amorphous Zn0.6Y0.4O1.2 on InP by ML-r2SCAN with hybrid band edges (remark: a learned potential made the glass; this method failed a lab check) → conduction band offset (Zn0.6Y0.4O1.2 relative to InP) 1.1 eV